Estimated by a model fitted to DFT

When TbTe(100) covered by AuSn(10-10) is calculated with estimated r2SCAN+rVV10, the interface separation energy is 1.09 J/m2.
We ran estimated r2SCAN+rVV10 on Ti3InN(111) covered by AuSn(0001) and found that its interface separation energy is 2.64 J/m2.
We ran estimated r2SCAN+rVV10 on SrO(100) covered by KLaO2(10-14) and found that its interface separation energy is 1.3 J/m2.
We ran estimated r2SCAN+rVV10 on IrF3(10-14) covered by ZrTe(10-11) (remark: this method failed a lab check: work of separation) and found that its interface separation energy is 4.68 J/m2.
We ran estimated r2SCAN+rVV10 on Hf3Te2(001) covered by cubic La(100) and found that its interface separation energy is 1.53 J/m2.
When BaAl2Te4(100) covered by Tl(10-10) is calculated with estimated r2SCAN+rVV10 (remark: this method failed a lab check: work of separation), the interface separation energy is 0.32 J/m2.
When a Mg(0001)/Al-terminated LiAlO2(101) stack is calculated with estimated r2SCAN+rVV10 (remark: this method failed a lab check: a work of adhesion's change between two substrates), the work of interfacial separation per unit area is 1.43 J/m2.
We ran estimated r2SCAN+rVV10 on BaMg2As2(0001) covered by ErMg(100) (remark: this method failed a lab check: work of separation) and found that its interface separation energy is 1.53 J/m2.
When Pd(100) covered by CaAg(001) is calculated with estimated r2SCAN+rVV10, the interface separation energy is 3.33 J/m2.
We ran estimated r2SCAN+rVV10 on Pd2B(110) covered by Ta5Si3(101) and found that its interface separation energy is 3.6 J/m2.
We ran estimated r2SCAN+rVV10 on LaN(100) covered by ZnO(10-10) and found that its interface separation energy is 1.51 J/m2.
When Fe3Al(100) covered by ThP(100) is calculated with estimated r2SCAN+rVV10, the interface separation energy is 3.03 J/m2.
We ran estimated r2SCAN+rVV10 on PbSe(110) covered by Cu3TaS4(110) and found that its interface separation energy is 0.75 J/m2.
When Fm-3m TiC(100) on Pm-3n V3Sn(100) is calculated with estimated r2SCAN+rVV10, the interface separation energy is 3.09 J/m2.
We ran estimated r2SCAN+rVV10 on HfH2(101) covered by SrPd2(100) and found that its interface separation energy is 2.3 J/m2.
When Li2CN2(101) covered by InSb(110) is calculated with estimated r2SCAN+rVV10, the interface separation energy is 0.34 J/m2.